Surrogate-model predictions

| crystal | functional | remark | interfacial work of separation [J m-2] |
|---|---|---|---|
| InVO4(010) with a Cu(111) overlayer | ML-predicted r2SCAN+rVV10 | this method failed a lab check: work of separation | 1.09 |
| V3B2(110) with a Ni3N(0001) overlayer | ML-predicted r2SCAN+rVV10 | - | 5.93 |
| AlO2H(100) with a VB2(10-12) overlayer | ML-predicted r2SCAN+rVV10 | this method failed a lab check: work of separation | 0.84 |
| YSi(010) with a Mo(110) overlayer | ML-predicted r2SCAN+rVV10 | this method has passed no lab check, and failed one on pairs that react | 2.84 |
| PaAs2(001) with a Sn(101) overlayer | ML-predicted r2SCAN+rVV10 | - | 1 |
| PbTi3O7(001) with a CuS(0001) overlayer | ML-predicted r2SCAN+rVV10 | this method failed a lab check: work of separation | 0.85 |
| LuPO4(110) with a SiSe2(100) overlayer | ML-predicted r2SCAN+rVV10 | - | 0.21 |
| HgPo(110) with a Co2Al9(101) overlayer | ML-predicted r2SCAN+rVV10 | - | 1.88 |